Values estimated by a neural network for possibly hypothetical materials.

## SnCl2·2H2O [P21/c]
ML-r2SCAN results
average electron effective mass: 1.23 m_0

## Ni2Ga3 in contact with Si(001), with Y segregated at the interface
ML-r2SCAN with HSE06 band edges results
remark: this method failed a lab check
φ_Bn: 0.37 eV